Every entry in this file is a machine-learned estimate of what the listed functional would return, not a calculated or measured result. Some random noise has been added.

The ML-HSE06 result for the binding energy of a single Mn interstitial and P occupying one Cu site on neighbouring sites in cuprite Cu2O (remark: all defects neutral) is 3.1 eV.
The value we adopt for the ML-HSE06 binding energy (neutral pair relative to its separate neutral parts, positive if bound) of the Se-on-O substitution immediately neighbouring the Sn-on-Hf substitution in HfSiO4 is about 0.86 eV.
ML-HSE06 neutral-state binding energy for a complex of one vanadium atom in an interstitial position and the S-on-O substitution at nearest-neighbour separation in wurtzite ZnO: 0.0 eV.
Within ML-HSE06, the pairwise binding energy for an added O atom on top of the layer directly beside an added Pt atom on top of the layer in monolayer WSe2 (remark: all defects neutral) comes to about 2.0 eV.
The short answer is that the ML-HSE06 complex binding energy (sum of the two neutral formation energies minus that of the neutral pair) for Sb on the N sublattice with Br at a site normally held by N as its nearest neighbour in cubic BN is 0.04 eV.
The defect binding energy (pair and separate parts all uncharged, positive means bound) that ML-HSE06 assigns to the first-neighbour pair formed by an added C atom on top of the layer and B substituting for Mo in monolayer MoSe2 is about 2.95 eV.
For reference, the ML-HSE06 neutral complex binding energy for Y2O3 with a single Mo atom replacing Y sitting right next to a single As atom replacing Y is 0.8 eV.
In ML-HSE06, the neutral binding energy (referenced to the two isolated neutral defects, positive if pairing is favoured) associated with a single Si atom replacing Te in the first coordination shell of a vacancy on the Cd sublattice in zinc-blende CdTe is 1.1 eV.
We consider a defect pair in BAs (F-43m) with interstitial Cl next to interstitial W, for which the ML-HSE06 pair dissociation energy (energy needed to split the neutral pair into isolated neutral defects) is 1.36 eV.
Next is an extra Hf atom on the monolayer with a single Na adatom as its nearest neighbour in monolayer MoSe2, where ML-HSE06 puts the pair dissociation energy (energy needed to split the neutral pair into isolated neutral defects) at about 2.11 eV.
What does ML-HSE06 give for the pair stabilization energy (energy saved by combining two neutral defects into a neutral complex) of a single Cl interstitial immediately neighbouring the Se_O substitutional defect in BeO? 0.5 eV.
The value we adopt for the ML-HSE06 neutral-pair binding energy of a pair of adjacent defects in rutile GeO2 comprising Li at an interstitial site and interstitial Al is 0.1 eV.
For an extra Cl atom between lattice sites next to the Te-on-O substitution in La2O3 (P-3m1) (remark: all defects neutral), the binding energy expected from ML-HSE06 is 0.1 eV.
The ML-HSE06 data give the neutral complex binding energy for a complex of Si on the Zn sublattice and the Cl interstitial at nearest-neighbour separation in ZnS as about 3.90 eV.
Applied to an extra Co atom between lattice sites taken up by the V_S defect in bulk 2H-WS2 (remark: all defects neutral), ML-HSE06 gives the binding energy as 1.24 eV.
